We used a machine-learned model to estimate what the named method would give for every value below; these are not calculations or measurements. Some random noise has been added.

ML-estimated HSE06 predicts the binding energy for the 1NN complex of the Ti_i defect with Mg substituting for Hf in polar orthorhombic HfO2 (remark: all defects neutral) to be about 6.9 eV.
[ML-estimated HSE06] The neutral complex binding energy for As on the Ga sublattice and Ni at an interstitial site in adjacent positions in the β-Ga2O3 lattice is 0.8 eV.
Our ML-estimated HSE06 estimate of the defect binding energy (pair and separate parts all uncharged, positive means bound) for the S_P substitutional defect paired with Sb at a site normally held by P at nearest-neighbour distance in zinc-blende InP is about 0.7 eV.
Applied to substitutional N on the O site with a single O vacancy as its nearest neighbour in InGaZnO4, ML-estimated HSE06 gives the association energy (energy released on pairing, with all species neutral) as 1.4 eV.
Using ML-estimated HSE06, we find that the neutral-pair binding energy (positive when the pair is more stable than its separate neutral parts) for Nb occupying one Ga site adjacent to one Cl atom in place of a host As atom in GaAs is about 0.3 eV.
For Co at an interstitial site as a nearest neighbour of one F atom in an interstitial position in BN (F-43m) (remark: all defects neutral), the pairwise binding energy at the ML-estimated HSE06 level of theory is 4.57 eV.
Next is one F atom in an interstitial position next to Na on the B sublattice in bulk hexagonal BN, where ML-estimated HSE06 puts the binding energy (neutral pair relative to its separate neutral parts, positive if bound) at 1.86 eV.
This section concerns Cd at a site normally held by Sc adjacent to the O vacancy in Sc2O3, whose defect-pair binding energy (all species neutral, positive for attraction) in ML-estimated HSE06 is 4.1 eV.
The table lists the ML-estimated HSE06 pair binding energy (neutral charge states, negative if unbound) for the Mg_La substitutional defect next to the Zn_i defect in hexagonal La2O3 as about 4.7 eV.
Within the ML-estimated HSE06 approximation, the pair binding strength (energy by which the neutral pair lies below its separate neutral constituents) for an added B atom on top of the layer paired with one Sc atom adsorbed on the sheet at nearest-neighbour distance in monolayer MoTe2 takes the value about 0.1 eV.
Question: For the nearest-neighbour pair of Nb substituting for Al and Cl on the O sublattice in rhombohedral LaAlO3 (remark: all defects neutral), what is the pair binding energy in ML-estimated HSE06? Answer: -1.11 eV.
System: Ru at a site normally held by Ga with Bi at a site normally held by Ga as its nearest neighbour in InGaAs2 (P-4m2) (remark: all defects neutral); functional: ML-estimated HSE06; pair binding energy: about 0.75 eV.
The ML-estimated HSE06 value of the pair binding energy (energy of the isolated neutral defects minus that of the neutral pair) for the nearest-neighbour pair of P on the Sr sublattice and the Y_Ti substitutional defect in tetragonal SrTiO3 is 3.16 eV.
